These calculated values have been blurred a little, so none is exact

Formula, Symmetry, Case, Functional, Remark, Result
TiC, Fm-3m, "N migration by the interstitial mechanism, rock-salt", approximate DFT-r2SCAN, -, 3D migration barrier 3.26 eV
GeO2, P3121, "N migration by the vacancy mechanism, α-quartz, on O's site, paired with a vacancy of O, charge +1", approximate DFT-HSE06, "r2SCAN's barrier changed by -0.34 eV from the smaller supercell to the larger, so it may not be converged in the cell's size; In r2SCAN a form with the empty site further from the guest, or the host further rearranged, lies up to 1.4 eV below the lowest compact form; The r2SCAN search in 243 sites also met a path whose top is at only about 2.0 eV", 3D migration barrier 2.72 eV
La2O3, P-3m1, "Zn migration by the interstitial mechanism, hexagonal, charge 0", approximate DFT-r2SCAN, -, migration barrier in the (0 0 1) plane 0.84 eV
HfO2, Pca21, "Fe migration by the interstitial mechanism, polar orthorhombic, charge +3, unpaired electrons: 1", approximate DFT-r2SCAN, "If the spin changes on the way, to 5 unpaired electrons, the barrier in r2SCAN could be as low as 2.20 eV; If the spin changes on the way, to 5 unpaired electrons, the barrier in HSE06 could be as low as 2.04 eV; If the spin changes on the way, to 3 unpaired electrons, the barrier in r2SCAN in the smaller cell could be as low as 2.30 eV", E_mig along [0 0 1] 2.45 eV